All values below are estimates from a machine-learned model of what the named method would give, not calculations or measurements. Some random noise has been added.

Checked the ML-estimated DFT-r2SCAN segregation energy for Be on a host lattice site at the boundary between Si (100) and a film of Zr5Ge3 (remark: an idealized interface) and got -2.12 eV.
Our ML-estimated DFT-HSE06 estimate of the binding energy (positive if they attract) (between neutral defects) for a substitutional F impurity at the O site neighboring a substitutional N impurity at the O site (FO–NO) in m-HfO2 is about 3.9 eV.
The relaxed separation energy per unit area for the interface between NiAl (110) and Si-terminated Ti3SiC2 (0001) containing 10.1 atoms of P per square nanometre (remark: this method has passed no lab check, and failed one on pairs that react), according to ML-estimated r²SCAN+rVV10, is about 1.36 J/m^2.
For the pairing energy (positive if bound) for neutral defects for a Ru–Hf defect pair (Ru(W)–Hf(W)) in tungstenite (WS2) (P63/mmc), the ML-estimated DFT-HSE06 value is 0.83 eV.
For a W vacancy defect paired with an As atom occupying a Se lattice site in 2H-WSe2, we find the ML-estimated DFT-HSE06 binding energy (positive if they attract) (between neutral defects) to be 0.49 eV.
For a vacancy with one N and three Ga on neighbouring lattice sites in α-Ge, the ML-estimated DFT-HSE06 cluster binding energy (isolated neutral vacancy and dopants minus the neutral cluster) is 3.7 eV.
The ML-estimated DFT-HSE06 prediction for the interstitial trapping energy of a monovacancy with two P substituted in its first shell in diamond cubic Si (Fd-3m) after capturing an extra Hf atom between lattice sites (remark: all defects neutral) is 3.5 eV.
Next is Cu (001) on Mo2C (111) with H impurities at 4.1e14 cm⁻² where the two meet (remark: this method has passed no lab check, and failed one on pairs that react), where ML-estimated r²SCAN+rVV10 puts the relaxed work of separation (cost per unit area of detaching the film, with the impurity on the more favourable face) at 2.8 J/m^2.
[ML-estimated DFT-HSE06] The binding energy (positive if they attract) (between neutral defects) for a defect pair of Sr incorporated on the Ge sublattice and B in an interstitial position in zinc-blende Si₀.₅Ge₀.₅ (alloy with ordered site occupancy) is 3.4 eV.
The segregation energy that ML-estimated DFT-r2SCAN assigns to Si substituting for Ge at the interface of Hf2Si (CuAl2 type) on Ge (100) (remark: an idealized interface) is about -0.48 eV.
System: the V3Ge/Si (111) heterointerface hosting Mg occupying one Si site (remark: an idealized interface); functional: ML-estimated DFT-r2SCAN; solute segregation energy (energy with the dopant at its preferred interface site less that with it in the semiconductor): about -2.79 eV.
The total association energy (energy released when the vacancy and all dopants come together, all species neutral) for a monovacancy with two Se and one Bi substituted in its first shell in Si-I, according to ML-estimated DFT-HSE06, is 7.11 eV.
For N at an interstitial site at the plane of contact between PtGe2 (CaCl2 type) and Ge (111) (remark: an idealized interface), the segregation energy (minimum dopant energy over interface sites minus its energy within the semiconductor) expected from ML-estimated DFT-r2SCAN is about -2.4 eV.
In this work, the binding energy (neutral defects, energy cost of separating the pair) for O on Si's site next to S on Si's site in diamond cubic Si (Fd-3m) at the ML-estimated DFT-HSE06 level is about 2.4 eV.
The ML-estimated DFT-HSE06 trapping energy (energy released when the neutral cluster binds one more neutral interstitial) for the Ag_i defect trapped by a complex of one vacancy and two As on adjoining lattice sites in diamond-cubic Ge (Fd-3m, cubic) is 3.4 eV.
[ML-estimated DFT-r2SCAN] The solute segregation energy (energy with the dopant at its preferred interface site less that with it in the semiconductor) for interstitial H at the Ge (100) face beneath a layer of ZrSi (remark: an idealized interface) is -1.06 eV.
